## Li2PtH6 (lithium hexahydridoplatinate(IV)) (Fm-3m), (Pt_Li + Li_Pt) defect complex, charge: 0
ML-r2SCAN results
energy to exchange two nearby atoms: 3.87 eV

## TaWS (P4/nmm), (W_S + S_W) defect complex, charge: 0
ML-r2SCAN+rVV10 results
energy to exchange two nearby atoms: 4.25 eV

## MnNiIn4 (P4/mmm), Mn and Ni on each other's sites, charge: 0
ML-r2SCAN results
energy to exchange two nearby atoms: 0.36 eV

## Ba3V5O15 (P4/mbm), interchange of one Ba atom and one V atom, charge: 0
ML-r2SCAN results
energy to exchange two nearby atoms: 4.48 eV

## Mg14FeGa (Amm2), (Mg_Fe + Fe_Mg) defect complex, charge: 0
ML-r2SCAN results
energy to exchange two nearby atoms: 0.21 eV

## H3P7O9 (P1), (H_P + P_H) defect complex, charge: 0
ML-r2SCAN results
energy to exchange two nearby atoms: 1.52 eV

## Hf4C2BiSe (P-6m2), (Bi_C + C_Bi) defect complex, charge: 0
ML-r2SCAN results
energy to exchange two nearby atoms: 4.53 eV

## LiAg2SbSeS3 (Pc), Sb and Li on each other's sites, charge: 0
ML-r2SCAN results
energy to exchange two nearby atoms: 1.92 eV